Machine-learning estimates, not calculations

According to ML-DFT-HSE06, an aluminum-on-lanthanum substitution neighboring interstitial carbon (Al$_{La}$–C$_{i}$) in hexagonal La$_2$O$_3$ has a pair binding energy for Al$_{La}^{0}$ + C$_{i}^{-2}$ -> (Al$_{La}$–C$_{i}$)$^{-2}$ (positive = bound) of 0.9 eV. According to ML-DFT-HSE06, vacancy-mediated phosphorus diffusion on the oxygen sublattice in bixbyite Y$_2$O$_3$ (1+ charge state) has a migration barrier of 1.77 eV. According to surrogate DFT-HSE06, Re on Zn's site next to S on O's site in wurtzite ZnO (P63mc) has a pair binding energy for Re$_{Zn}^{+2}$ + S$_{O}^{0}$ -> (Re$_{Zn}$–S$_{O}$)$^{+2}$ (positive = bound) of 0.01 eV. At the ML-DFT-HSE06 level, a lanthanum-on-hafnium substitution neighboring a sodium-on-hafnium substitution (La$_{Hf}$–Na$_{Hf}$) in monoclinic HfO$_2$ (P2$_1$/c) (remark: shallow levels aren't counted) shows a (+1/0) charge transition level above the VBM of 0.54 eV. At the surrogate DFT-HSE06 level, a fluorine-on-oxygen substitution neighboring a potassium-on-magnesium substitution (F$_{O}$–K$_{Mg}$) in periclase (MgO) shows a pair binding energy for Fermi level at the conduction band minimum (positive = bound) of 0.91 eV. At the ML-predicted DFT-HSE06 level, a magnesium-on-gallium substitution neighboring a rhenium-on-gallium substitution (Mg$_{Ga}$–Re$_{Ga}$) in β-Ga$_2$O$_3$ (remark: shallow levels aren't counted) shows a (0/-1) charge transition level above the VBM of 4.02 eV. According to ML-DFT-HSE06, F on S's site next to P on Mo's site in 2H-MoS2 (P63/mmc) (remark: shallow levels aren't counted) has a (0/-1) charge transition level above the VBM of 1.15 eV. According to ML-DFT-HSE06, a boron-on-germanium substitution neighboring an oxygen-on-germanium substitution (B$_{Ge}$–O$_{Ge}$) in zinc-blende SiGe (ordered alloy) has a pair binding energy for B$_{Ge}^{-1}$ + O$_{Ge}^{+1}$ -> (B$_{Ge}$–O$_{Ge}$)$^{0}$ (positive = bound) of 0.36 eV. At the surrogate DFT-HSE06 level, a boron-on-indium substitution neighboring interstitial chromium (B$_{In}$–Cr$_{i}$) in bixbyite In$_2$O$_3$ shows a pair binding energy for B$_{In}^{+1}$ + Cr$_{i}^{+3}$ -> (B$_{In}$–Cr$_{i}$)$^{+4}$ (positive = bound) of 0.88 eV. According to ML-DFT-HSE06, a boron-on-indium substitution neighboring interstitial carbon (B$_{In}$–C$_{i}$) in zinc-blende InP (remark: shallow levels aren't counted) has a (+1/0) charge transition level above the VBM of 0.77 eV. At the ML-predicted DFT-r2SCAN level, strontium diffusing interstitially in rhombohedral LiTaO$_3$ (2+ charge state) shows a migration barrier of 1.99 eV. At the estimated DFT-HSE06 level, antimony diffusing interstitially in wurtzite AlN (3+ charge state) shows a migration barrier of 2.07 eV. At the ML-predicted DFT-HSE06 level, a fluorine-on-oxygen substitution neighboring interstitial sodium (F$_{O}$–Na$_{i}$) in rutile TiO$_2$ (P4$_2$/mnm) (remark: shallow levels aren't counted) shows a (+2/+1) charge transition level above the VBM of 3.13 eV. At the ML-predicted DFT-HSE06 level, a nitrogen-on-oxygen substitution neighboring interstitial carbon (N$_{O}$–C$_{i}$) in tetragonal SnO shows a pair binding energy for neutral pair from neutral constituents (positive = bound) of 1.79 eV. According to surrogate DFT-HSE06, Hf on Al's site next to interstitial K in alpha-Al2O3 (R-3c) has a pair binding energy for Hf$_{Al}^{+1}$ + K$_{i}^{+1}$ -> (Hf$_{Al}$–K$_{i}$)$^{+2}$ (positive = bound) of -0.24 eV. At the ML-estimated DFT-HSE06 level, interstitial chromium neighboring interstitial copper (Cr$_{i}$–Cu$_{i}$) in diamond cubic Si shows a pair binding energy for Fermi level in the middle of the gap (positive = bound) of 0.12 eV.